Surrogate-model predictions for possibly hypothetical materials (not first-principles results)

[ML-r2SCAN+rVV10 with HSE06 band edges] I4/mcm CuAl2(211) on F-43m ZnS(110) (remark: this method failed a lab check): Schottky barrier Φn = 1.30 eV
[ML-r²SCAN] Zr3Ir on c-BN(001): interface energy per unit area = 2.38 J/m²
[ML-GGA-PBEsol] B4NbTi(11-24) [P6/mmm]: WF = 4.33 eV
[ML-r²SCAN] K9Li2Be3Al2H23 [P312]: predicted VBM–CBM gap = 3.95 eV
[ML-r²SCAN] SSc8 [P-62m]: orientation-averaged linear expansion coefficient α(300 K) = 11.1 ppm/K
[ML-r²SCAN] gallium nitride (0001)/VPt2 interface: interface energy per unit area = 1.68 J/m²
[ML-r²SCAN] Ca3LiNaO4(010) [Cm]: specific surface energy = 1.12 J/m²
[ML-r²SCAN] Ca2InO10TlV2 [P-1], neutral O vacancy defect (Va_O), O-rich regime: energy of formation = 1.70 eV
[ML-r²SCAN] Ca2Nb2O7(110) [C2/m], from the bulk band edges: ionisation energy = 7.49 eV
[ML-HSE] Au2BaO4 [I41/a], substitutional C impurity at the O site (CO) (remark: further charges may be stable): (0/−1) acceptor level above the valence band = 2.27 eV
[ML-optB86b-vdW] CoGeS3 [I41/amd], (101) surface: specific surface energy = 0.37 J/m²
[ML-r2SCAN+rVV10 with HSE06 band edges] Im-3m sodium(111) deposited on Fm-3m lead sulfide (100) (remark: this method failed a lab check): Schottky barrier Φn = -0.57 eV
[ML-HSE] BiBr6Rb3 [P21/c]: predicted VBM–CBM gap = 4.39 eV
[ML-r²SCAN] AgBa5Pd [C2/c]: plasma energy ħω_p = 1.51 eV
[ML-r²SCAN] Al5Pd(01-12) [R-3c]: specific surface energy = 1.06 J/m²
[ML-r²SCAN] Be2F8KY [P-1]: predicted VBM–CBM gap = 7.71 eV
[ML-r²SCAN] Li4O7V2 [P212121]: static εr = 6.8
[ML-r2SCAN+rVV10 with HSE06 band edges] Pb(111) on LaGaO3(010) (orthorhombic perovskite structure): Schottky barrier Φn = 2.51 eV
[ML-r2SCAN+rVV10] La4SbSnTe2 [R3m]: plasma energy ħω_p = 2.69 eV
[ML-r2SCAN+rVV10] AgMn3Th8Zn12(31-1) [Cm]: WF = 3.59 eV
[ML-HSE06 with spin-orbit coupling] Ag2AsBiRb4 [Amm2]: predicted VBM–CBM gap = 1.49 eV
[ML-r²SCAN] CuVZn6 [Amm2], V–Cu exchange defect, charge: 0: swap energy ΔE_swap for two nearby atoms = 0.75 eV
[ML-r²SCAN] glassy 30.7In2O3–51ZnO–18.3MgO (mol%) (remark: a learned potential made the glass): dielectric constant κ (static) = 14.0
[an ML model of the study of adsorption in HSE06 (starting from r2SCAN+rVV10's structures)] HgSV5(001) [P4/mmm]: CO adsorption energy (HSE06) = -2.41 eV